# Output of a DFT surrogate

ML-r2SCAN with HSE06 band edges run on GaP(001)/NbAu2 interface (remark: this method failed a lab check) finished: barrier height ΦBn = 1.21 eV
ML-r2SCAN with HSE06 band edges run on ZnO(0001)/Ta2AlC interface (remark: this method failed a lab check) finished: barrier height ΦBn = -0.58 eV